Surrogate-model predictions (not simulated directly)

When Ce3FeInS7 in P63 (at 300 K) is calculated with ML-r2SCAN meta-GGA, the four-phonon scattering as a percentage of all scattering of heat-carrying phonons is 9.9. When MoBiF6 in R-3 (at 300 K) is calculated with ML-r2SCAN+U, the four-phonon scattering as a percentage of all scattering of heat-carrying phonons is 23.0. We ran ML-r2SCAN meta-GGA on Y(TeS3)F in P21/c (at 300 K) and found that its four-phonon scattering as a percentage of all scattering of heat-carrying phonons is 9.2. We ran ML-r2SCAN+rVV10 on AuS2O5 in C2/c (at 300 K) and found that its four-phonon scattering as a percentage of all scattering of heat-carrying phonons is 21.8. We ran ML-r2SCAN+rVV10 on ZnYRbTe3 in Cmcm (at 300 K) and found that its four-phonon scattering as a percentage of all scattering of heat-carrying phonons is 12.5. When InCl3 in C2/m (at 300 K) is calculated with ML-r2SCAN+rVV10, the four-phonon scattering as a percentage of all scattering of heat-carrying phonons is 10.2. When SrMn2P4O14 in P-1 (at 300 K) is calculated with ML-r2SCAN+U, the four-phonon scattering as a percentage of all scattering of heat-carrying phonons is 14.1. When NiAs2O6 in Pbcn (at 300 K) is calculated with ML-r2SCAN+U, the four-phonon scattering as a percentage of all scattering of heat-carrying phonons is 2.60. When BaAuOF in Cmme (at 300 K) is calculated with ML-r2SCAN meta-GGA, the four-phonon scattering as a percentage of all scattering of heat-carrying phonons is 12.4. When CoSrP2O7 in P-1 (at 300 K) is calculated with ML-r2SCAN+U, the four-phonon scattering as a percentage of all scattering of heat-carrying phonons is 11.9. When UCuSr2O6 in I4/m (at 300 K) is calculated with ML-r2SCAN meta-GGA, the four-phonon scattering as a percentage of all scattering of heat-carrying phonons is 16.5. We ran ML-r2SCAN+rVV10 on SrCl2 in Pnnm (at 300 K) and found that its four-phonon scattering as a percentage of all scattering of heat-carrying phonons is 18.6.